Machine-learning estimates, not calculations

formula	method	remark	work of separation [J/m²]
Fm-3m RbBr(100) on F-43m NdPdBi(100)	ML-estimated r2SCAN+rVV10	-	0.56
fcc Rh(110) on a monoclinic PbTi3O7(001) substrate	ML-estimated r2SCAN+rVV10	this method failed a lab check: work of separation	1.69
F-43m Li2AgSb(110) on Fm-3m PbTe(110)	ML-estimated r2SCAN+rVV10	-	0.98
fcc Au(100) on a fcc Cu(100) substrate	ML-estimated r2SCAN+rVV10	-	3.11
Fm-3m TaC(100) on Pa-3 ZnSe2(100)	ML-estimated r2SCAN+rVV10	this method failed a lab check: work of separation	0.98
Fd-3m LaPt2(110) on Fd-3m LuIr2(110)	ML-estimated r2SCAN+rVV10	-	4.25
tetragonal BiOCl(001) on a tetragonal ZnGa2Se4(001) substrate	ML-estimated r2SCAN+rVV10	-	0.52
hexagonal LaGa2(10-12) on a CsCl-type NdZn(110) substrate	ML-estimated r2SCAN+rVV10	-	1.97
monoclinic Y2GeO5(20-1) on a zircon-type YVO4(100) substrate	ML-estimated r2SCAN+rVV10	-	1.07
C15 NdMg2(111) on a cubic Laves phase YPt2(111) substrate	ML-estimated r2SCAN+rVV10	-	3.1
PbFCl-type CaHBr(001) on a monoclinic Ta2O5(110) substrate	ML-estimated r2SCAN+rVV10	-	0.31
tetragonal TiSb2(101) on a hexagonal TiSe(10-10) substrate	ML-estimated r2SCAN+rVV10	-	1.11
orthorhombic Ti9Se2(100) on a L12 NbIr3(110) substrate	ML-estimated r2SCAN+rVV10	-	5.86
MAX-phase Ti2AlN(0001) on a hexagonal GaS(0001) substrate	ML-estimated r2SCAN+rVV10	this method failed a lab check: work of separation	1.85
L21 Co2MnGe(111) on a rhombohedral RbHoS2(11-20) substrate	ML-estimated r2SCAN+rVV10	this method failed a lab check: work of separation	1.6
I4/mmm Pa(110) on Fm-3m ScS(100)	ML-estimated r2SCAN+rVV10	-	1.88
L12 HfIr3(100) on a rhombohedral LaCuO3(01-12) substrate	ML-estimated r2SCAN+rVV10	-	6.21
orthorhombic NiSi(001) on an orthorhombic Sr2Si(100) substrate	ML-estimated r2SCAN+rVV10	this method failed a lab check: work of separation	1.87
P4/mmm FePt(101) on P63/mmc Tm(0001)	ML-estimated r2SCAN+rVV10	-	4
Fm-3m Au(110) on P-62m SrP(10-10)	ML-estimated r2SCAN+rVV10	this method failed a lab check: work of separation	2.1
P-421c Pd4Se(001) on Fm-3m YH2(110)	ML-estimated r2SCAN+rVV10	-	3.19
Sb(0001) on a B-ended aluminium diboride-type AlB2(0001) substrate	ML-estimated r2SCAN+rVV10	this method has passed no lab check, and failed one on pairs that react	0.51
α-Al(110) on a chalcopyrite MgGeAs2(100) substrate	ML-estimated r2SCAN+rVV10	this method failed a lab check: work of separation	1.22
TiN(001) on a β-NaFeO2-type LiGaO2(100) substrate	ML-estimated r2SCAN+rVV10	this method failed a lab check: a work of adhesion's change between two substrates	1.69